Calculated results with some random noise added

polar orthorhombic hafnia, zirconium hopping between interstitial positions, q = +2, unpaired electrons: 2 | approximate DFT-r2SCAN (remark: The search reached its limit of time before it had tried every likely hop, so a lower path is likelier than usual; r2SCAN's barrier changed by +0.51 eV from the smaller supercell to the larger, so it may not be converged in the cell's size; If the spin changes on the way, to 0 unpaired electrons, the barrier in r2SCAN could be as low as 2.00 eV; If the spin changes on the way, to 0 unpaired electrons, the barrier in HSE06 could be as low as 2.05 eV) | E$_m$ in the (0 1 0) plane 2.45 eV
α-Al2O3 (space group R-3c), C on Al's site next to Ga on Al's site | approximate DFT-HSE06 | binding energy (C$_\text{Al}^{+}$ + Ga$_\text{Al}^{0}$ -> (C$_\text{Al}$–Ga$_\text{Al}$)$^{+}$, isolated defects minus complex) 0.09 eV